ML estimates for materials that may not exist (not simulated directly).

With ML-r²SCAN+rVV10, we obtain for amorphous Se57Al21La22 oxynitride with 50% N (remark: a learned potential made the glass) a density of 4.7 g cm⁻³.

With ML-r²SCAN+rVV10, we obtain for amorphous Si41Zn34B25 oxide (remark: a learned potential made the glass) a density of 3.1 g cm⁻³.

With ML-r²SCAN+rVV10, we obtain for glassy Ca<sub>0.62</sub>Si<sub>0.31</sub>P<sub>0.07</sub>O<sub>1.415</sub> (remark: a learned potential made the glass) a density of 2.9 g cm⁻³.

With ML-r²SCAN+rVV10, we obtain for glassy Ga<sub>0.48</sub>In<sub>0.28</sub>Zn<sub>0.24</sub>O<sub>1.38</sub> (remark: a learned potential made the glass) a density of 5.8 g cm⁻³.

With ML-r²SCAN+rVV10, we obtain for glassy Ti<sub>0.72</sub>Zn<sub>0.14</sub>Sn<sub>0.09</sub>Al<sub>0.05</sub>O<sub>1.835</sub> (remark: a learned potential made the glass) a density of 4.4 g cm⁻³.

With ML-r²SCAN+rVV10, we obtain for glassy Hf<sub>0.42</sub>B<sub>0.23</sub>Ti<sub>0.19</sub>Y<sub>0.16</sub>O<sub>1.805</sub> (remark: a learned potential made the glass) a density of 6.4 g cm⁻³.

With ML-r²SCAN+rVV10, we obtain for amorphous Ge22Sn41S27Te10 (remark: a learned potential made the glass) a density of 5.1 g cm⁻³.

With ML-DFT (r2SCAN), we obtain for glassy Fe<sub>0.38</sub>Co<sub>0.08</sub>B<sub>0.27</sub>P<sub>0.27</sub> (remark: a learned potential made the glass) a density of 6.0 g cm⁻³.

Calculations on amorphous Te62La38 oxide with ML-r²SCAN+rVV10 (remark: a learned potential made the glass) yield a density of 5.6 g cm⁻³.

With ML-r²SCAN+rVV10, we obtain for glassy Ge<sub>0.25</sub>Se<sub>0.43</sub>S<sub>0.32</sub> (remark: a learned potential made the glass) a density of 3.5 g cm⁻³.

Calculations on glassy Si<sub>0.17</sub>Sb<sub>0.13</sub>Te<sub>0.42</sub>Se<sub>0.28</sub> with ML-r²SCAN+rVV10 (remark: a learned potential made the glass) yield a density of 4.7 g cm⁻³.

Calculations on glassy Ta<sub>0.45</sub>Si<sub>0.36</sub>B<sub>0.19</sub>O<sub>2.13</sub> with ML-r²SCAN+rVV10 (remark: a learned potential made the glass) yield a density of 4.7 g cm⁻³.